Learned estimates of DFT results for possibly hypothetical materials

monoclinic HgFe2Al2MgP2O14 (#4) by ML-r2SCAN+U and HSE06 -> maximum polar-mode LO frequency ω_LO 1162 cm^-1
K2Pd3S4 (Fmmm) by ML-r2SCAN and r2SCAN+rVV10 -> maximum polar-mode LO frequency ω_LO 354 cm^-1